Surrogate-model predictions

ScAlN₂ (010) [wurtzite (10-10)] with a PbS (110) overlayer
functional: ML-r2SCAN+rVV10
work of separation W_sep: 1.39 J/m2

interface between Pd (001) and V₂C (110)
functional: ML-r2SCAN+rVV10
remark: this method has passed no lab check, and failed one on pairs that react
work of separation W_sep: 4.56 J/m2

AuSn₄ (001) with a Pt₂Si₃ (0001) overlayer
functional: ML-r2SCAN+rVV10
work of separation W_sep: 2.06 J/m2

SrZnF₄ (101) with a MgO₂H₂ (0001) overlayer
functional: ML-r2SCAN+rVV10
work of separation W_sep: 0.65 J/m2

SiO₂ (001) [P4₁2₁2] with a NbTe₂ (10-1) overlayer
functional: ML-r2SCAN+rVV10
remark: this method failed a lab check: work of separation
work of separation W_sep: 1.04 J/m2

ZnSe (110) with a Pd₂B (010) overlayer
functional: ML-r2SCAN+rVV10
remark: this method failed a lab check: work of separation
work of separation W_sep: 1.02 J/m2

interface between Ag (001) and Ni₂B (112)
functional: ML-r2SCAN+rVV10
remark: this method has passed no lab check, and failed one on pairs that react
work of separation W_sep: 2.58 J/m2

La₂Pd₂O₅ (100) with a ZrH₂ (101) overlayer
functional: ML-r2SCAN+rVV10
remark: this method failed a lab check: work of separation
work of separation W_sep: 1.39 J/m2

Im-3m Ir3Ge7(110) on R32 Ni3Se2(10-11)
functional: ML-r2SCAN+rVV10
work of separation W_sep: 1.59 J/m2

Pt₂Si (101) with a HfMo₂ (111) overlayer
functional: ML-r2SCAN+rVV10
work of separation W_sep: 4.16 J/m2

P63/mmc Ti2GaC(10-10) on Pnma YAlO3(001)
functional: ML-r2SCAN+rVV10
remark: this method failed a lab check: work of separation
work of separation W_sep: 1.54 J/m2

NdCd (110) with a V (100) overlayer
functional: ML-r2SCAN+rVV10
work of separation W_sep: 2.81 J/m2

SiO₂ (110) [I-42d] with an YZn (100) overlayer
functional: ML-r2SCAN+rVV10
remark: this method failed a lab check: work of separation
work of separation W_sep: 3.13 J/m2

Mg(0001) on CaTiO3(001) (orthorhombic perovskite structure)
functional: ML-r2SCAN+rVV10
remark: this method failed a lab check: a work of adhesion's change between two substrates
work of separation W_sep: 0.9 J/m2

Pbcn V2C(010) on R-3m RbPrSe2(0001)
functional: ML-r2SCAN+rVV10
remark: this method failed a lab check: work of separation
work of separation W_sep: 0.48 J/m2

CaTiO₃ (100) with a PtIn₂ (110) overlayer
functional: ML-r2SCAN+rVV10
remark: this method failed a lab check: work of separation
work of separation W_sep: 0.73 J/m2

P4/mmm TiAl(101) on P-62m Pd2Si(0001)
functional: ML-r2SCAN+rVV10
work of separation W_sep: 3.41 J/m2

Mg(0001) on Sr-ended SrZrO3(010) (orthorhombic perovskite structure)
functional: ML-r2SCAN+rVV10
remark: this method failed a lab check: a work of adhesion's change between two substrates
work of separation W_sep: 0.74 J/m2

P63/mmc Cr2AlC(0001) on R-3m RbLuSe2(10-14)
functional: ML-r2SCAN+rVV10
remark: this method failed a lab check: work of separation
work of separation W_sep: 1.32 J/m2

TiO₂ (101) [P4₂/mnm] with a TmTl (111) overlayer
functional: ML-r2SCAN+rVV10
remark: this method failed a lab check: work of separation
work of separation W_sep: 2.71 J/m2

P63/mmc Nb4AlC3(0001) on Fd-3m SrPd2(100)
functional: ML-r2SCAN+rVV10
work of separation W_sep: 3.2 J/m2

ThP (100) with a Mo₃B₂ (201) overlayer
functional: ML-r2SCAN+rVV10
work of separation W_sep: 2.44 J/m2

BaCu₄S₃ (010) with an ε-GaSe (0001) overlayer
functional: ML-r2SCAN+rVV10
work of separation W_sep: 0.35 J/m2

c-BN (100) with a LaMg (100) overlayer
functional: ML-r2SCAN+rVV10
remark: this method failed a lab check: work of separation
work of separation W_sep: 3.26 J/m2